Estimated by a model fitted to DFT

1. Cr₃Si (110)/V₂GaC (101̄0): ML-r²SCAN+rVV10 interfacial work of separation 3.37 J m-2
2. ThOS (001)/SrP (101̄0): ML-r²SCAN+rVV10 interfacial work of separation 0.87 J m-2
3. PaN (111)/GeF₂ (101): ML-r²SCAN+rVV10 (remark: this method failed a lab check: work of separation) interfacial work of separation 3.11 J m-2
4. ScAl₃ (110)/AgGaS₂ (103): ML-r²SCAN+rVV10 (remark: this method failed a lab check: work of separation) interfacial work of separation 1.85 J m-2
5. P-6m2 ZrTe(10-10) on Fm-3m HfB12(110): ML-r²SCAN+rVV10 interfacial work of separation 1.37 J m-2
6. Fm-3m SrS(100) on R-3m Ca2PI(10-14): ML-r²SCAN+rVV10 interfacial work of separation 1.03 J m-2
7. InAs (111)A/AlSb (111)B: ML-r²SCAN+rVV10 interfacial work of separation 2.13 J m-2
8. IrGe₄ (101̄0)/Mo₃B₂ (100): ML-r²SCAN+rVV10 interfacial work of separation 3.59 J m-2
9. I4/m Nb4N5(001) on P4/nmm InBi(001): ML-r²SCAN+rVV10 interfacial work of separation 0.83 J m-2
10. SrHg (100)/Fe (110): ML-r²SCAN+rVV10 interfacial work of separation 2.19 J m-2
11. P63/mmc Sr(10-10) on I-42d CuAlTe2(110): ML-r²SCAN+rVV10 (remark: this method failed a lab check: work of separation) interfacial work of separation 1.37 J m-2
12. Nd (0001)/TbMg (111): ML-r²SCAN+rVV10 interfacial work of separation 1.53 J m-2
13. PdCoO₂ (011̄2)/CoGe (110): ML-r²SCAN+rVV10 interfacial work of separation 2.38 J m-2
14. Pd₂Si (101̄0)/InSb (110): ML-r²SCAN+rVV10 (remark: this method failed a lab check: work of separation) interfacial work of separation 1.56 J m-2
15. F-43m GaN(110) on P42/ncm AuI(001): ML-r²SCAN+rVV10 interfacial work of separation 0.3 J m-2
16. MoSi₂ (110)/Ti₃Al (101̄0): ML-r²SCAN+rVV10 interfacial work of separation 4.24 J m-2